# Approximate values from a learned model (not first-principles results)

1. Mn16H22Sr10O10 (space group P-1): ML-r2SCAN+rVV10 mean electron mass 2.52 electron masses